Estimated by a model fitted to DFT

* zinc-blende GaP (F-43m), magnesium replacing a gallium atom next to a potassium interstitial: estimated HSE06 binding energy of the neutral pair 2.76 eV
* cubic GaAs, B on Ga's site next to Mo on Ga's site: ML-HSE06 association energy for B_Ga(0) + Mo_Ga(0) → B_Ga–Mo_Ga(0) 0.07 eV